Q: What does ML-r²SCAN give for the (011) surface of PrLa3Be4O10 in P1?
A: The γ_surf is 1.23 J m⁻².

Q: What does ML-r²SCAN give for the (03-1) surface of SrHo8Zr7As16 in P1?
A: The γ_surf is 0.76 J m⁻².

Task: estimate the ML-r²SCAN+U result for the zinc fluoride(10-10) surface in P3_121, #152.
Answer: γ_surf 0.65 J m⁻²

Q: What does ML-r²SCAN give for the TiCo2Ga5(110) surface in I4/mmm, #139?
A: The γ_surf is 1.44 J m⁻².

Task: estimate the ML-r²SCAN result for the Ca3Re2O7(150) surface in Ibam, #72.
Answer: γ_surf 1.36 J m⁻²

Task: estimate the ML-r²SCAN result for the Sc3C2B4N3(10-18) surface in P6_3mc, #186.
Answer: γ_surf 2.20 J m⁻²

Task: estimate the ML-r²SCAN result for the Ba4SeS3(100) surface in Pm-3m, #221.
Answer: γ_surf 0.36 J m⁻²

Q: What does ML-r²SCAN give for the (101) surface of Sc4PdPt5 in C2/m?
A: The γ_surf is 1.45 J m⁻².